Estimates only: a machine-learned model predicted what each named method would give, and no value below is a calculation or measurement. Some random noise has been added.

As for Al substituting for Si at the buried interface of Ta-covered SiGe(110) (remark: an idealized interface), the interfacial dopant segregation energy with estimated r2SCAN comes out at about -0.93 eV.
Method: estimated r2SCAN; property: segregation energy (dopant energy at the best interface site minus that inside the semiconductor); structure: substitutional Zn on the Si site placed at the Pd$_{2}$Ge-on-Si(111) interface (remark: an idealized interface); value: -1.64 eV.
Within the estimated HSE06 approximation, the pairing energy (neutral defects, > 0 is attractive) for As on Al's site next to Si on O's site in theta-Al2O3 (C2/m) takes the value 4.08 eV.
With estimated HSE06, the E<sub>bind</sub> (positive means attraction) for neutral pair from neutral constituents for silver at the germanium position next to aluminum in an interstitial position in zincblende SiGe (No. 216, ordered arrangement of the alloy atoms) is 2.50 eV.
The estimated r²SCAN+rVV10 value of the relaxed separation energy per unit area for Ta-terminated TaN(10-11) (tungsten carbide type) coated with CoAl(110), with Mg at a dose of 3.3e14 cm^-2 at the boundary (remark: this method has passed no lab check, and failed one on pairs that react) is about 3.1 J/m^2.
Estimated HSE06 binding energy (neutral defects, positive = bound) for phosphorus at the carbon position adjacent to iron at the silicon position in 3C-silicon carbide: 3.3 eV.
Applied to a Cu substitutional on Ge neighboring a Ni substitutional on Si in zinc-blende Si0.5Ge0.5 (F-43m, alloy with ordered site occupancy), estimated HSE06 gives the Eb (neutral pair from neutral constituents, energy released on pairing) as about 0.4 eV.
The short answer is that the estimated HSE06 sequential binding energy (energy with which the preformed neutral cluster holds one further neutral interstitial) for one Hf atom in an interstitial position bound to the SbV complex in Si-I is about 3.3 eV.
When the Cr(110)/VSi-terminated A15-structured V$_{3}$Si(001) boundary decorated with 3.8e14 atoms/cm² of F (remark: not checked against measurements) is treated with estimated r2SCAN, the interfacial work of separation is about 3.0 J/m^2.
For B at an interstitial site located at the Ge(001)/NiGe boundary (remark: an idealized interface), the segregation energy (minimum dopant energy over interface sites minus its energy within the semiconductor) expected from estimated r2SCAN is about -2.7 eV.
For a layer of Ag(111) on a substrate of calcium hexaboride-structured YB$_{6}$(111) with Cl impurities at 8.1e14 cm⁻² sandwiched between them (remark: this method has passed no lab check, and failed one on pairs that react), we find the estimated r²SCAN+rVV10 work of separation to be about 0.6 J/m^2.
Result for Ag on Si's site next to W on Si's site in zinc-blende SiGe (F-43m, an ordered alloy), estimated HSE06 level, E$_{b}$ (positive if bound) for neutral pair from neutral constituents: 0.31 eV.
For a system consisting of the Ni(001)/TiO$_{2}$(110) (rutile type) interface after the addition of O impurities at 1.3e15 cm⁻² (remark: this method failed a lab check: a work of adhesion's change between two substrates), the estimated r²SCAN+rVV10 impurity-modified work of separation is 0.74 J/m^2.
We consider a film of Sb(0001) on Ta-terminated ε-Fe2N-structured Ta$_{2}$N(0001) with P at 6.9 atoms per nm² at the interface (remark: this method has passed no lab check, and failed one on pairs that react), for which the estimated r²SCAN+rVV10 relaxed work of adhesion is about 0.6 J/m^2.
The estimated HSE06 prediction for the pair binding energy (neutral pair from neutral constituents, > 0 is attractive) of Si on O's site next to Sr on Sn's site in alpha-SnO (P4/nmm) is 0.1 eV.
For reference, the estimated r2SCAN relaxed work of separation (impurity left on the energetically preferred surface) for Ag(001) in contact with Ta-terminated 211 MAX-structured Ta$_{2}$AlC(0001) across an interface containing 9.2 atoms of N per square nanometre (remark: not checked against measurements) is 1.1 J/m^2.
Going by estimated r²SCAN+rVV10, the impurity-modified work of separation for an interface holding Cr impurities at 1.2e15 cm⁻² between Ni(001) and TaN(001) (rock salt type) (remark: this method has passed no lab check, and failed one on pairs that react) should be about 4.23 J/m^2.
